Neural-network predictions for possibly hypothetical materials:

With ML-r²SCAN+U, we obtain for rhombohedral FeV$_3$(ClO$_4$)$_6$ (No. 146) a m$_e$* of 12 m₀.
Calculations on As substituting for Ge in monoclinic Ag$_2$CdGeTe$_2$Se$_2$ (No. 5) with ML-r²SCAN+rVV10 with HSE06 band edges (remark: further charges may be stable) yield a (0/+) CTL above the VBM of 0.6 eV.
With ML-r²SCAN with hybrid band edges, we obtain for the SiGe$_3$/La$_{0.9}$Dy$_{0.1}$O$_{1.5}$ interface (remark: a learned potential made the glass; this method failed a lab check; 4f levels left out) a conduction band offset (barrier for electrons) of 2.4 eV.
Calculations on orthorhombic In$_5$Co$_9$Sb$_6$Te$_{12}$Se$_8$ (No. 47) with ML-r2SCAN yield a G-modulus of 38 GPa.
With ML-r2SCAN, we obtain for the triclinic ZnWO$_4$ (013) surface (No. 2) an ionization energy of 7.6 eV.
With an ML model of a dielectric-dependent hybrid + SOC, we obtain for BaHf0.25Ti0.75O3/Ba0.5Pb0.5Sn0.25Ti0.75O3 on NaSbO3(001) (remark: this method failed a lab check) a conduction band step from BaHf$_{0.25}$Ti$_{0.75}$O$_3$ to Ba$_{0.5}$Pb$_{0.5}$Sn$_{0.25}$Ti$_{0.75}$O$_3$ of 0.0 eV.
Calculations on a native K interstitial in orthorhombic KBa$_3$Hf$_2$NbO$_{10}$ (No. 38) with ML-HSE06 (remark: further charges may be stable) yield a (0/+) CTL above the VBM of 3.9 eV.
Calculations on 27.9In$_2$O$_3$·34.3BaO·15Al$_2$O$_3$·22.9SnO$_2$ glass with ML-r²SCAN+rVV10 (remark: a learned potential made the glass) yield a volumetric mass density of 5.7 g/cm3.
With ML-r2SCAN, we obtain for rhombohedral Au$_5$Sn$_4$Ti (No. 166) a G-modulus of 19 GPa.
Calculations on P-421m BaS3(001) on Fm-3m ScN(100) with ML-r²SCAN+rVV10 (remark: this method failed a lab check) yield an ideal work of separation (W$_{sep}$) of 0.4 J/m^2.
Calculations on I4/mmm SrO2(001) on Pnma Sr2Ge(001) with ML-r²SCAN+rVV10 (remark: this method failed a lab check) yield an ideal work of separation (W$_{sep}$) of 2.1 J/m^2.
Calculations on the orthorhombic DyMoB$_4$ (211) surface (No. 55) with ML-r2SCAN yield a DFT-r2SCAN OH adsorption energy of -2.2 eV.